Surrogate-model predictions

At the estimated HSE06 level, a Si–Be defect pair (SiN–BeGa) in wurtzite GaN shows a binding energy E$_b$ (> 0 is attractive) for $\mathrm{Be_{Ga}}^{0}$ + $\mathrm{Si_{N}}^{+3}$ + h⁺ ⇌ ($\mathrm{Be_{Ga}}$-$\mathrm{Si_{N}}$)$^{+4}$ of 4.16 eV.
At the ML-HSE06 level, a Sb–Ca defect pair (SbB–CaB) in h-BN shows a binding energy E$_b$ (> 0 is attractive) for $\mathrm{Ca_{B}}^{+1}$ + $\mathrm{Sb_{B}}^{+2}$ ⇌ ($\mathrm{Ca_{B}}$-$\mathrm{Sb_{B}}$)$^{+3}$ of 0 eV.
According to ML-HSE06, S on F's site next to interstitial Mn in CaF2 (Fm-3m) (remark: shallow levels aren't counted) has a charge-state transition level (+1/0) referenced to the VBM of 5.09 eV.
According to ML-r2SCAN, migration of the $\mathrm{Na_{Si}}$–$\mathrm{Vac_{Si}}$ pair in orthorhombic NiSi (Pnma) has a migration barrier of 2.13 eV.
According to surrogate HSE06, a F–W defect pair ($\mathrm{F_{i}}$–$\mathrm{W_{Ti}}$) in anatase (TiO$_2$) has a binding energy E$_b$ (> 0 is attractive) for $\mathrm{W_{Ti}}^{0}$ + $\mathrm{F_{i}}^{-1}$ ⇌ ($\mathrm{W_{Ti}}$-$\mathrm{F_{i}}$)$^{-1}$ of 0.06 eV.
At the ML-HSE06 level, migration of the $\mathrm{Cl_{O}}$–$\mathrm{Vac_{O}}$ pair in zircon-type ZrSiO$_4$ (I4$_1$/amd) (1+ charge state) shows a migration barrier of 4.28 eV.
According to surrogate HSE06, an Y–Ag defect pair (YIn–AgIn) in bixbyite In$_2$O$_3$ (Ia$\bar{3}$) (remark: shallow levels aren't counted) has a charge-state transition level (0/−1) referenced to the VBM of 1.2 eV.
At the ML-predicted HSE06 level, Br interstitial migration in zinc-blende ZnS (F$\bar{4}$3m) (1- charge state) shows a migration barrier of 0.72 eV.